Surrogate-model predictions

AuSn(0001) [P6_3/mmc] on a GeTe(11-20) [R3m] substrate was studied in surrogate r²SCAN+rVV10 (remark: this method failed a lab check: work of separation), where its W_sep equals 1.08 J m-2.
SnTe(111) [Fm-3m] on a BP(110) [F-43m] substrate was studied in surrogate r²SCAN+rVV10, where its W_sep equals 0.86 J m-2.
Within surrogate r²SCAN+rVV10, Hf2Si(101) [I4/mcm] on an Ir3Si(001) [I4/mcm] substrate is found to have a W_sep of 5.35 J m-2.
Co(10-11) [P6_3/mmc] on a Cr2AlC(0001) [P6_3/mmc] substrate was studied in surrogate r²SCAN+rVV10, where its W_sep equals 5.28 J m-2.
the rock salt-structured NbN(110)–Cu3Au(111) interface was studied in surrogate r²SCAN+rVV10 (remark: this method has passed no lab check, and failed one on pairs that react), where its W_sep equals 2.85 J m-2.
PtP2(110) [Pa-3] on a ZnAl2O4(110) [Fd-3m] substrate was studied in surrogate r²SCAN+rVV10, where its W_sep equals 1.54 J m-2.
Within surrogate r²SCAN+rVV10, Ir(100) [Fm-3m] on a MnSe(100) [Fm-3m] substrate (remark: this method failed a lab check: work of separation) is found to have a W_sep of 2.41 J m-2.
Within surrogate r²SCAN+rVV10, LaZn5(0001) [P6/mmm] on an YScO3(110) [Pnma] substrate (remark: this method failed a lab check: work of separation) is found to have a W_sep of 1.65 J m-2.
Within surrogate r²SCAN+rVV10, Rh(100) [Fm-3m] on a Cu2ZnGeSe4(001) [I-42m] substrate (remark: this method failed a lab check: work of separation) is found to have a W_sep of 1.99 J m-2.
Within surrogate r²SCAN+rVV10, P21/m Ta2Se3(10-1) on P-3m1 La2O3(0001) (remark: this method failed a lab check: work of separation) is found to have a W_sep of 0.57 J m-2.
V(110) [Im-3m] on a CsPbF3(110) [Pm-3m] substrate was studied in surrogate r²SCAN+rVV10 (remark: this method failed a lab check: work of separation), where its W_sep equals 1.21 J m-2.
Within surrogate r²SCAN+rVV10, Pm-3m LaMg(100) on P-4m2 AlInAs2(100) [zincblende (110)] (remark: this method failed a lab check: work of separation) is found to have a W_sep of 1.93 J m-2.
Within surrogate r²SCAN+rVV10, HfTe2(0001) [P-3m1] on a TiSi2(010) [Cmcm] substrate is found to have a W_sep of 1.19 J m-2.
Within surrogate r²SCAN+rVV10, HfIr3(100) [Pm-3m] on a LaAlO3(100) [Pm-3m] substrate (remark: this method failed a lab check: work of separation) is found to have a W_sep of 2.96 J m-2.
Pnnm RuAs2(010) on F-43m TmNiSb(110) was studied in surrogate r²SCAN+rVV10, where its W_sep equals 1.92 J m-2.
Within surrogate r²SCAN+rVV10, Fm-3m LaMg3(100) on Pm-3m LuMg(100) is found to have a W_sep of 2.4 J m-2.
Within surrogate r²SCAN+rVV10, F-43m TiCoSb(110) on P21/c SrBiO3(010) is found to have a W_sep of 3.18 J m-2.
Within surrogate r²SCAN+rVV10, Pt3Sn(111) on Al2O3(0001) (corundum structure) (remark: this method failed a lab check: a work of adhesion's change between two substrates) is found to have a W_sep of 1.15 J m-2.
TaB(111) [Cmcm] on a MoP(0001) [P-6m2] substrate was studied in surrogate r²SCAN+rVV10, where its W_sep equals 5.73 J m-2.
Within surrogate r²SCAN+rVV10, LaCu2(10-11) [P6/mmm] on a LaMg(110) [Pm-3m] substrate is found to have a W_sep of 1.85 J m-2.
Ag3Sn(100) [Pmmn] on a TaNi2(001) [I4/mmm] substrate was studied in surrogate r²SCAN+rVV10, where its W_sep equals 3.17 J m-2.
Within surrogate r²SCAN+rVV10, ScAl3(111) [Pm-3m] on a MgO(100) [Fm-3m] substrate (remark: this method failed a lab check: work of separation) is found to have a W_sep of 0.73 J m-2.
TiN(100) [Fm-3m] on an ErNiSb(110) [F-43m] substrate was studied in surrogate r²SCAN+rVV10 (remark: this method failed a lab check: work of separation), where its W_sep equals 1.54 J m-2.
PaAs2(001) [P4/nmm] on a SrPd2(110) [Fd-3m] substrate was studied in surrogate r²SCAN+rVV10, where its W_sep equals 2.14 J m-2.